Compound, Space group, Case, Method, Remark, Result
orthorhombic Mg2(GaO3)F, Pnma, V_F defect, ML-DD-RSH-CAM, further charges may be stable, transition level ε(+/0) measured from the VBM 5.44 eV
InAlP (In fraction 0.9375)/In0.5625Al0.4375As0.875P0.125 heterojunction grown on InAs0.1875P0.8125(001), -, -, ML-HSE06+SOC, this method failed a lab check, barrier height for holes going from In0.9375Al0.0625P to In0.5625Al0.4375As0.875P0.125 -0.18 eV
orthorhombic Ca3AgC, I222, -, ML-HSE06, -, predicted VBM–CBM gap 0.00 eV
rhombohedral MnWO3, R-3, 300 K, ML-r2SCAN+U, -, isotopically pure lattice thermal conductivity 6.0 W/mK
orthorhombic ZnSnCoSe3S, Pmm2, -, ML-r2SCAN+rVV10, -, predicted VBM–CBM gap 0.13 eV
Sn(100) on Ga2O3(010) (β-gallia structure), -, -, ML-r2SCAN+rVV10 with HSE06 band edges, -, electron barrier height 0.98 eV
tetragonal Mn2ZnAs2, P42/nmc, Al_Mn defect, ML-HSE06, further charges may be stable, transition level ε(0/-) measured from the VBM 0.99 eV
TaSe2 contact to GaS monolayer, -, -, ML-r2SCAN+rVV10 with HSE06 band edges, this method failed a lab check, electron barrier height 1.95 eV
InSb6RhAu5, I4/m, (101) surface, ML-r2SCAN+rVV10, -, specific surface energy 0.70 J m⁻²
RuAl(110)/WC-ended W2C(110) stack, -, -, ML-r2SCAN+rVV10, this method failed a lab check, interfacial work of separation 4.34 J m⁻²
YZn3–AlGaAs2(110) interface, -, -, ML-r2SCAN with HSE06 band edges, this method failed a lab check, electron barrier height 0.73 eV
orthorhombic Ta4W3Fe, Pmmm, -, ML-r2SCAN, -, plasma frequency 5.12 eV
La0.5Y0.5ScO3/Ba0.5Sr0.5TiO3 heterojunction grown on PbZrO3(001), -, -, an ML model of a dielectric-dependent hybrid+SOC, this method failed a lab check, barrier height for holes going from La0.5Y0.5ScO3 to Ba0.5Sr0.5TiO3 -0.45 eV
triclinic Mn3V3Ni2Sb12Pb, P1, -, ML-r2SCAN, -, bulk elastic modulus 64 GPa
amorphous Al55Ge39Si6 oxide, -, -, ML-r2SCAN, a learned potential made the glass, static dielectric constant 8.1
Cu3TaSe4(110) [P-43m]/CsPbCl3(110) [Pm-3m] interface, -, -, ML-r2SCAN+rVV10 with HSE06 band edges, -, barrier height for holes going from Cu3TaSe4 to CsPbCl3 0.21 eV